Estimates, from a fitted model

Columns: ML-estimated band gap [eV]; ML-estimated melting point [kelvins]; ML-estimated shear modulus [gigapascals]; ML-estimated bulk modulus [GPa]; ML-estimated thermal conductivity κ [W/mK]
Co₃Al₇IO₁₃, 3.55, 2046, 85, 175, 5.6
Rb₃Bi₂Cl₉ [Pnma], 3.03, 824, 7.8, 15.6, 0.36
NaLaTiO₄, 4.05, 1799, 58, 109, 1.9
LaPSe₂S₂ [P1̄], 2.68, 1201, 17.8, 38.8, 1.2
Eu₈As₂O₁₅, 2.63, 1873, 53, 132, 3.2
BaCeCuSe₃, 1.71, 1517, 23.8, 46.1, 1.0
Ag₂SrSi₀.₀₂Sn₀.₉₈S₄, 1.61, 1172, 15.9, 41.3, 0.61
GaGeSe₃, 1.89, 979, 18.8, 40.4, 1.9
CuIn₃Ge₂Se₂, 0.67, 830, 21.9, 47.5, 1.7
Gd₂Ru₂O₆.₇₃S₀.₂₇, 0.84, 1802, 68, 180, 3.9
CsSmHgSe₁.₂S₁.₈, 2.69, 1271, 17.6, 32.9, 0.61
AgGaS₀.₀₅Te₁.₉₅, 1.29, 996, 17.5, 42.0, 1.2
CoLu0.92Yb0.08O3, 1.36, 2034, 103, 214, 3.8
Sr₀.₀₉₀₆Ba₁.₇₂₁₄H₂.₆₁₈Br, 3.09, 1088, 18.4, 28.9, 1.7
Tl₂MgZrSe₄ [I4̄2m], 1.35, 1235, 17.3, 32.0, 0.58
La₄S₃O₄, 2.79, 1935, 38.7, 89, 3.3